Estimated by a model fitted to DFT

With estimated r2SCAN+rVV10, we obtain for BaS3 (100) [P-42_1m] with a NbAs (101) [I4_1md] overlayer (remark: this method failed a lab check: work of separation) a work of separation of 2.27 J m⁻².

With estimated r2SCAN+rVV10, we obtain for NbC (100) [Fm-3m] with a Cr3C (001) [Pnma] overlayer a work of separation of 4.08 J m⁻².

With estimated r2SCAN+rVV10, we obtain for the Au (111)/C-terminated Ti3AlC (001) interface (remark: this method has passed no lab check, and failed one on pairs that react) a work of separation of 2.57 J m⁻².

With estimated r2SCAN+rVV10, we obtain for AlP (110) [F-43m] with a VNi3 (112) [I4/mmm] overlayer (remark: this method failed a lab check: work of separation) a work of separation of 2.75 J m⁻².

Calculations on PbClF (001) [P4/nmm] with a SrMg2Bi2 (0001) [P-3m1] overlayer with estimated r2SCAN+rVV10 yield a work of separation of 0.46 J m⁻².

Calculations on K3Bi (0001) [P6_3/mmc] with a BaF2 (110) [Fm-3m] overlayer with estimated r2SCAN+rVV10 yield a work of separation of 0.43 J m⁻².

With estimated r2SCAN+rVV10, we obtain for Ag2F (01-11) [P-3m1] with a W2C (111) [Pbcn] overlayer a work of separation of 2.67 J m⁻².

With estimated r2SCAN+rVV10, we obtain for CuBS2 (101) [I-42d] with an In (110) [I4/mmm] overlayer (remark: this method failed a lab check: work of separation) a work of separation of 1.08 J m⁻².